Properties predicted by machine learning for materials that may not exist.

[ML-r2SCAN, of the electrons alone, at long wavelengths] K4Sr2Sc2FeTe8 (I-4c2): refractive index anisotropy (Δn) = 0.192
[ML-r2SCAN+U] triclinic Sr3CaHf2W2O12 (P1): predicted derivative of the band gap with respect to ln V = 0.91 eV
[ML-r2SCAN+rVV10] trigonal Y5P4F2 (P-3m1): net spin moment = 0.000 μB per atom
[ML-r2SCAN+rVV10] monoclinic C4H4FeN2O4Re (P21/c): mean atomic volume = 11.6 Å³ per atom